Learned estimates of DFT results.

We ran ML-r²SCAN on La12Cr7Ag3N7 (Fmmm) and found that its bulk modulus is 77 GPa.
We ran ML-r²SCAN+U on tetragonal Zn2LaMoO6 (P42/n) and found that its bulk modulus is 160 GPa.
We ran ML-r²SCAN+U+rVV10 on triclinic Al6O11 (P-1) and found that its bulk modulus is 196 GPa.
We ran ML-r²SCAN on tetragonal Nb3Cu2Pb2 (I4/mmm) and found that its bulk modulus is 58 GPa.
When Ce3SrO (Cmcm) is calculated with ML-r²SCAN, the bulk modulus is 35.0 GPa.
We ran ML-r²SCAN on cubic NiCu4Zn (F-43m) and found that its bulk modulus is 160 GPa.
When orthorhombic V4CrOs3Ru2 (Cmmm) is calculated with ML-r²SCAN+rVV10, the bulk modulus is 287 GPa.
We ran ML-r²SCAN on trigonal YCaRh2Si2 (P-3m1) and found that its bulk modulus is 97 GPa.
When rhombohedral NiCo2RhO6 (R3) is calculated with ML-r²SCAN+U, the bulk modulus is 221 GPa.
When triclinic MgBeCr2In2S8 (P-1) is calculated with ML-r²SCAN, the bulk modulus is 80 GPa.
We ran ML-LDA on YRh6As4 (P-6m2) and found that its bulk modulus is 219 GPa.
When tetragonal Sc2MgAu4Al3 (P-4m2) is calculated with ML-r²SCAN, the bulk modulus is 108 GPa.
When EuLuN2O8 (P31m) is calculated with ML-r²SCAN+U+rVV10, the bulk modulus is 69 GPa.
We ran ML-r²SCAN on cubic Os2VSi (Fm-3m) and found that its bulk modulus is 318 GPa.
When tetragonal La3LuBi4O12 (P42/m) is calculated with ML-r²SCAN, the bulk modulus is 79 GPa.
We ran ML-r²SCAN on orthorhombic SrMn3HfN5 (Pmmn) and found that its bulk modulus is 129 GPa.
When orthorhombic SrCaBe2O4 (Pmm2) is calculated with ML-r²SCAN+U, the bulk modulus is 125 GPa.
When orthorhombic Al5V15Fe12Cu2Au4 (Cmme) is calculated with ML-r²SCAN+rVV10, the bulk modulus is 148 GPa.
When monoclinic Ba7Al2AsO2 (Cm) is calculated with ML-r²SCAN+rVV10, the bulk modulus is 26.2 GPa.
We ran ML-r²SCAN+rVV10 on SrScAgTe3 (P21/m) and found that its bulk modulus is 41.1 GPa.
We ran ML-r²SCAN+rVV10 on rhombohedral LaAgTeSe (R-3m) and found that its bulk modulus is 46.1 GPa.
When orthorhombic Zr3MnN (Cmcm) is calculated with ML-r²SCAN, the bulk modulus is 125 GPa.
When MnMgCo2Si2 (Pmn21) is calculated with ML-r²SCAN, the bulk modulus is 135 GPa.
When SrPd2AsP (I4mm) is calculated with ML-r²SCAN, the bulk modulus is 98 GPa.